Estimates, from a fitted model

For each compound: ML-estimated bandgap [electron-volts]; ML-estimated modulus of compression [GPa]; ML-estimated shear modulus [gigapascals]; ML-estimated formation enthalpy [eV per atom]; ML-estimated melting point [K]
K₃La₀.₉₈Ce₀.₀₂P₂O₈ | 7.6 59 30 -2.95 1538
Fe0.25Ga0.75BiTeO6 | 2.7 130 57 -1.48 1310
Cd2GeS4 | 2.7 44 18 -0.67 1253
Ca₃MoO₆ | 2.9 120 60 -2.94 2280
Bi₃Se₂CsO₁₁ | 3.2 55 25 -1.20 1100
NaScTe₀.₆W₁.₄O₆ | 2.3 73 32 -2.50 1365
Ni₀.₆Zn₁.₄SiO₄ | 4.8 140 49 -2.32 1747
ZnIn₂MoO₇ | 3.3 110 43 -1.89 1405